Calculated results with some random noise added

With approximate HSE06, we obtain for P<sub>N</sub>–Be<sub>Ga</sub> in hexagonal GaN (remark: Be_Ga–P_N can rearrange into a lower defect) a binding energy (positive if bound) for Be<sub>Ga</sub>′ + P<sub>N</sub><sup>×</sup> -> (Be<sub>Ga</sub>–P<sub>N</sub>)′ of 0.29 eV.
With approximate HSE06, we obtain for Ge on Ga's site next to Ti on Ga's site in β-Ga2O3 (C2/m) a binding energy (positive if bound) for Ge<sub>Ga</sub><sup>•</sup> + Ti<sub>Ga</sub><sup>×</sup> -> (Ge<sub>Ga</sub>–Ti<sub>Ga</sub>)<sup>•</sup> of -0.37 eV.
With approximate HSE06, we obtain for Sc<sub>Hf</sub>–La<sub>Hf</sub> in HfZrO<sub>4</sub> (Pc, monoclinic) (an ordered alloy) (remark: the host may rearrange around La_Hf–Sc_Hf(+2); the host may rearrange around La_Hf–Sc_Hf(+1)) an E(+2/+1) - E<sub>VBM</sub> of 0.38 eV.
With approximate HSE06, we obtain for Sn on Si's site next to interstitial Cr in diamond cubic Si (Fd-3m) a binding energy (positive if bound) for neutral defects of -0.32 eV.
Calculations on F<sub>O</sub>–B<sub>Si</sub> in sinoite (Si<sub>2</sub>N<sub>2</sub>O) with approximate HSE06 (remark: B_Si–F_O(-2) is lower with its parts further apart; the host may rearrange around B_Si–F_O(-2)) yield an E(0/-2) - E<sub>VBM</sub> of 6.25 eV.
Calculations on diffusion of interstitial indium in zircon-type ZrSiO<sub>4</sub> (q=+3) with approximate r²SCAN yield an energy barrier for migration along [0 0 1] of 0.24 eV.
Calculations on Ga on Si's site next to Sc on Si's site in 4H-SiC (P63mc) with approximate HSE06 yield a binding energy (positive if bound) for p-type limit, E<sub>F</sub> = E<sub>v</sub> of 0.46 eV.
With approximate HSE06, we obtain for V<sub>O</sub>–V<sub>O</sub> in wurtzite BeO (P6<sub>3</sub>mc, hexagonal) an E(+2/+1) - E<sub>VBM</sub> of 4.28 eV.
With approximate HSE06, we obtain for V<sub>O</sub>–V<sub>Ga</sub> in InGaZnO<sub>4</sub> (P2/m, monoclinic) (an ordered alloy) an acceptor ionization energy (0/-1) of 1.26 eV.
Calculations on F on S's site next to P on S's site in 2H-MoS2 (P63/mmc) with approximate HSE06 yield a binding energy (positive if bound) for F<sub>S</sub><sup>×</sup> + P<sub>S</sub>′ -> (F<sub>S</sub>–P<sub>S</sub>)′ of -0.17 eV.
Calculations on Be migration by the interstitial mechanism in InGaAs2 (P-4m2) (ordered zinc-blende, charge +2) with approximate r²SCAN yield a migration barrier in the (0 0 1) plane of 1.02 eV.
With approximate HSE06, we obtain for Ru migration by the interstitial mechanism in SiGe (F-43m) (ordered zinc-blende, charge 0, unpaired electrons: 2) (remark: The search reached its limit of time before it had tried every likely hop, so a lower path is likelier than usual) a 3D migration barrier of 1.26 eV.
Calculations on V<sub>Ga</sub>–O<sub>As</sub> in zinc-blende GaAs (F-43m, cubic) with approximate HSE06 (remark: v_Ga can rearrange into a lower defect) yield a binding energy (positive if bound) for O<sub>As</sub><sup>•</sup> + V<sub>Ga</sub>′ -> (O<sub>As</sub>–V<sub>Ga</sub>)<sup>×</sup> of 1.76 eV.
Calculations on V<sub>O</sub>–C<sub>O</sub> in α-quartz SiO<sub>2</sub> (P3<sub>2</sub>21, trigonal) with approximate HSE06 (remark: C_O–v_O(+1) has rearranged away from the named sites) yield a binding energy (positive if bound) for C<sub>O</sub><sup>•</sup> + V<sub>O</sub><sup>×</sup> -> (C<sub>O</sub>–V<sub>O</sub>)<sup>•</sup> of 2.9 eV.
Calculations on H<sub>i</sub>–H<sub>i</sub> in diamond (C) with approximate HSE06 yield a binding energy (positive if bound) for neutral defects of 2.4 eV.
With approximate r²SCAN, we obtain for diffusion of interstitial carbon in fluorite-type NiSi<sub>2</sub> a 3D migration barrier of 0.88 eV.
Calculations on diffusion of interstitial hydrogen in rutile SnO<sub>2</sub> (q=+1) with approximate r²SCAN yield an energy barrier for migration along [0 0 1] of 0.95 eV.
With approximate HSE06, we obtain for the point defect Mo<sub>In</sub> in bixbyite In<sub>2</sub>O<sub>3</sub> (Ia-3, cubic) an E(+3/+2) - E<sub>VBM</sub> of 1.5 eV.
Calculations on V<sub>Se</sub>-mediated Cl<sub>Se</sub> diffusion in bulk 2H-WSe<sub>2</sub> (q=+1) with approximate HSE06 yield a migration barrier in the (0 0 1) plane of 2.94 eV.
With approximate HSE06, we obtain for V<sub>Al</sub>–S<sub>N</sub> in wurtzite AlN (P6<sub>3</sub>mc, hexagonal) (remark: S_N–v_Al can rearrange into a lower defect) an E(-1/-2) - E<sub>VBM</sub> of 2.63 eV.
With approximate HSE06, we obtain for a vacancy of Ge next to a vacancy of O in rutile GeO2 (P42/mnm) (remark: v_Ge–v_O can rearrange into a lower defect; v_Ge(0) can rearrange into a lower defect; the host may rearrange around v_Ge(0); v_Ge can rearrange into a lower defect) a binding energy (positive if bound) for neutral defects of 5.18 eV.
With approximate HSE06, we obtain for V<sub>O</sub>–Cl<sub>O</sub> in monoclinic ZrO<sub>2</sub> (P2<sub>1</sub>/c, monoclinic) a binding energy (positive if bound) for Cl<sub>O</sub><sup>•</sup> + V<sub>O</sub><sup>×</sup> -> (Cl<sub>O</sub>–V<sub>O</sub>)<sup>•</sup> of 0.46 eV.
Calculations on Sr on Hf's site next to a vacancy of O in monoclinic HfO2 (P21/c) with approximate HSE06 (remark: the host may rearrange around Sr_Hf(0)) yield a binding energy (positive if bound) for neutral defects of 7.72 eV.
Calculations on diffusion of interstitial nitrogen in bulk 2H-WS<sub>2</sub> (q=-1) with approximate r²SCAN yield a migration barrier in the (0 0 1) plane of 2.71 eV.